Estimated by a model fitted to DFT

Q: What does ML-predicted r2SCAN+rVV10 give for R-3m HgIn(11-20) on P4/mmm CoPt(101)?
A: The work of interfacial separation is 2.3 J/m^2.

Q: What does ML-predicted r2SCAN+rVV10 give for Pm-3m ScRh3(100) on I-42m Cu2CdSiTe4(001) (remark: this method failed a lab check: work of separation)?
A: The work of interfacial separation is 2.4 J/m^2.

Q: What does ML-predicted r2SCAN+rVV10 give for P-3m1 ZrTe2(0001) on P63/mmc Ti3SiC2(0001)?
A: The work of interfacial separation is 2.2 J/m^2.

Task: estimate the ML-predicted r2SCAN+rVV10 result for hexagonal BaAgSb(10-12) covered by body-centered cubic W(100) (remark: this method failed a lab check: work of separation).
Answer: work of interfacial separation 2.1 J/m^2

Task: estimate the ML-predicted r2SCAN+rVV10 result for orthorhombic GeAsSe(001) covered by orthorhombic Sr2SnS4(100).
Answer: work of interfacial separation 0.3 J/m^2

Q: What does ML-predicted r2SCAN+rVV10 give for Sr(111) on top of Ni2B(101) (CuAl2 type) (remark: this method has passed no lab check, and failed one on pairs that react)?
A: The work of separation (WoS) is 2.7 J/m^2.

Task: estimate the ML-predicted r2SCAN+rVV10 result for Fm-3m Ag(110) on Cmc21 Ag2GeS3(110) (remark: this method failed a lab check: work of separation).
Answer: work of interfacial separation 1.1 J/m^2

Task: estimate the ML-predicted r2SCAN+rVV10 result for RuAl(110) on GaN(10−10) (wurtzite structure) (remark: this method failed its lab check).
Answer: work of separation (WoS) 2.4 J/m^2

Task: estimate the ML-predicted r2SCAN+rVV10 result for skutterudite IrAs3(110) covered by CsCl-type TiRe(110) (remark: this method failed a lab check: work of separation).
Answer: work of interfacial separation 3.5 J/m^2

Task: estimate the ML-predicted r2SCAN+rVV10 result for Pb(111) on top of V-terminated VB2(0001) (aluminium diboride type) (remark: this method has passed no lab check, and failed one on pairs that react).
Answer: work of separation (WoS) 2.8 J/m^2

Task: estimate the ML-predicted r2SCAN+rVV10 result for P6/mmm YSi2(10-11) on R-3 CaSnF6(01-12) (remark: this method failed a lab check: work of separation).
Answer: work of interfacial separation 0.7 J/m^2

Task: estimate the ML-predicted r2SCAN+rVV10 result for P4/mmm FePd(101) on I4/mmm Pt2Si(112).
Answer: work of interfacial separation 3.1 J/m^2

Task: estimate the ML-predicted r2SCAN+rVV10 result for SnSe(100) [Pnma] covered by trigonal AgScSe2(10-12).
Answer: work of interfacial separation 0.3 J/m^2

Q: What does ML-predicted r2SCAN+rVV10 give for C11b TaNi2(001) covered by L12 PaIr3(100)?
A: The work of interfacial separation is 4.8 J/m^2.

Q: What does ML-predicted r2SCAN+rVV10 give for wurtzite CuI(10-10) covered by tetragonal Ba2SnO4(001)?
A: The work of interfacial separation is 0.6 J/m^2.

Task: estimate the ML-predicted r2SCAN+rVV10 result for hexagonal YGa2(11-20) covered by D8m W5Si3(100).
Answer: work of interfacial separation 2.5 J/m^2

Q: What does ML-predicted r2SCAN+rVV10 give for Fm-3m Fe3Si(100) on Fd-3m Si(100) (remark: this method failed a lab check: work of separation)?
A: The work of interfacial separation is 4.4 J/m^2.

Q: What does ML-predicted r2SCAN+rVV10 give for Cu(111) on top of VB(111) (CrB type) (remark: this method has passed no lab check, and failed one on pairs that react)?
A: The work of separation (WoS) is 3.7 J/m^2.

Task: estimate the ML-predicted r2SCAN+rVV10 result for Im-3m W(111) on P6/mmm LaCu2(0001).
Answer: work of interfacial separation 4.8 J/m^2

Task: estimate the ML-predicted r2SCAN+rVV10 result for Pm-3m NiAl(110) on P63mc InN(11-20) (remark: this method failed a lab check: work of separation).
Answer: work of interfacial separation 2.1 J/m^2

Task: estimate the ML-predicted r2SCAN+rVV10 result for orthorhombic CuSe2(010) covered by cubic BaNbO3(100).
Answer: work of interfacial separation 1.4 J/m^2

Task: estimate the ML-predicted r2SCAN+rVV10 result for chalcopyrite CuBS2(101) covered by tetragonal Ba2ZrO4(110).
Answer: work of interfacial separation 1.1 J/m^2

Task: estimate the ML-predicted r2SCAN+rVV10 result for tetragonal Ir3Si(001) covered by hexagonal C(0001).
Answer: work of interfacial separation 0.5 J/m^2

Task: estimate the ML-predicted r2SCAN+rVV10 result for F-43m LiZnN(110) on R-3m RbLaS2(10-14).
Answer: work of interfacial separation 0.6 J/m^2

Task: estimate the ML-predicted r2SCAN+rVV10 result for I4/mmm VNi3(112) on Fm-3m BaF2(111) (remark: this method failed a lab check: work of separation).
Answer: work of interfacial separation 0.8 J/m^2

Task: estimate the ML-predicted r2SCAN+rVV10 result for tetragonal SnO2(101) covered by orthorhombic LaRhO3(110).
Answer: work of interfacial separation 2 J/m^2

Task: estimate the ML-predicted r2SCAN+rVV10 result for orthorhombic V3B4(001) covered by tetragonal Ta2Se(001).
Answer: work of interfacial separation 1.8 J/m^2

Task: estimate the ML-predicted r2SCAN+rVV10 result for Sn(100) on top of Si-terminated Mo3Si(110) (A15 type) (remark: this method has passed no lab check, and failed one on pairs that react).
Answer: work of separation (WoS) 1.5 J/m^2

Q: What does ML-predicted r2SCAN+rVV10 give for bixbyite-type Pr2O3(110) covered by tetragonal Si3Ge(112) [diamond structure (110)]?
A: The work of interfacial separation is 2 J/m^2.

Task: estimate the ML-predicted r2SCAN+rVV10 result for Fm-3m Th(110) on I4/mcm Mo5Ge3(110).
Answer: work of interfacial separation 2.9 J/m^2

Q: What does ML-predicted r2SCAN+rVV10 give for cubic ZnS(110) covered by face-centered cubic Pd(110) (remark: this method failed a lab check: work of separation)?
A: The work of interfacial separation is 1.7 J/m^2.

Q: What does ML-predicted r2SCAN+rVV10 give for hexagonal Co(10-11) covered by face-centered cubic Al(110)?
A: The work of interfacial separation is 3.6 J/m^2.